Neural-network predictions for known or invented materials

ML-r2SCAN run on monoclinic C₁₅H₁₀AgN₅O₄ (P2₁, no. 4), neutral oxygen vacancy defect, O-rich finished: defect formation energy = 1.5 eV
ML-r²SCAN+rVV10 run on orthorhombic AlBeCrSe₄ (Imma, no. 74), neutral selenium vacancy defect, Se-rich finished: defect formation energy = 3.1 eV
ML-r2SCAN run on monoclinic BCa₂Ir₂Si₂ (C2/m, no. 12), neutral boron vacancy defect, B-rich finished: defect formation energy = 1.8 eV
ML-r2SCAN run on orthorhombic S₂Si₂Ti₅ (Cmce, no. 64), neutral sulfur vacancy defect, S-rich finished: defect formation energy = 4.3 eV
ML-r2SCAN run on rhombohedral Ga₆MoO₁₂ (R3̄, no. 148), neutral gallium vacancy defect, Ga-rich finished: defect formation energy = 8.0 eV
ML-r2SCAN run on monoclinic AsHf (C2/c, no. 15), neutral hafnium vacancy defect, Hf-rich finished: defect formation energy = 1.7 eV
ML-r2SCAN run on rhombohedral InSb₃Te₆ (R3̄m, no. 166), neutral antimony vacancy defect, Sb-rich finished: defect formation energy = 1.0 eV
ML-r2SCAN run on NaCrS2 (R3m), neutral S vacancy, S-rich finished: defect formation energy = 3.4 eV